crystal; functional; remark; density [g/cm³]
amorphous Y65In35 oxide; ML-r2SCAN+rVV10; a learned potential made the glass; 5.69
non-crystalline (HfO2)0.413(SrO)0.402(MgO)0.127(Al2O3)0.058; ML-r2SCAN+rVV10; a learned potential made the glass; 6.15
non-crystalline P0.81W0.11Sr0.08O1.482N0.635; ML-r2SCAN+rVV10; a learned potential made the glass; 3.42
a-Co86Zr5B4P5 (at.%); ML-r²SCAN; a learned potential made the glass; 8.45
amorphous Si72Al28 oxynitride with 25% N; ML-r2SCAN+rVV10; a learned potential made the glass; 2.67
non-crystalline (Y2O3)0.375(Al2O3)0.292(ZrO2)0.333; ML-r2SCAN+rVV10; a learned potential made the glass; 4.65
amorphous Zr56Bi30Nb14 oxide; ML-r2SCAN+rVV10; a learned potential made the glass; 6.38
amorphous Fe91Ti9 oxide; ML-r2SCAN+rVV10; a learned potential made the glass; 5.06
amorphous B81N19; ML-r²SCAN; a learned potential made the glass; 4.16
non-crystalline Fe50Si25As10B15 (at.%); ML-r²SCAN; a learned potential made the glass; 6.20
non-crystalline As12Te47Se41 (at.%); ML-r2SCAN+rVV10; a learned potential made the glass; 5.11
non-crystalline Si0.91B0.09O1.146N0.539; ML-r2SCAN+rVV10; a learned potential made the glass; 2.46